Properties predicted by machine learning for possibly hypothetical materials

compound	space group	theory	ΔE_f [eV per atom]
NbV6Ga9O26	C2, #5	ML-r²SCAN+U	-2.3